Estimates, from a fitted model

For each compound: ML-estimated Debye characteristic temperature [K]; ML-estimated volume per atom [Å³]; ML-estimated room-temperature thermal conductivity [W/(m K)]; ML-estimated bulk modulus [gigapascals]; ML-estimated highest phonon frequency [cm⁻¹]
NaAl0.97Si0.03Ge (P4/nmm, no. 129): 280 22 3.1 38.5 340
CoGaF5 (C2/c, no. 15): 430 12.0 3.0 59 659
Li0.88Nb3O1.82N2.18: 450 10.8 17 211 676
BiN: 240 17.9 9 76 331
VTiSmNb: 210 20 9 83 276
Rh3La5: 150 27 2.8 56 164
W6Ni6N: 410 12.4 10 335 475
Zr0.99Re0.01Br3.23: 140 31 1.1 14.4 268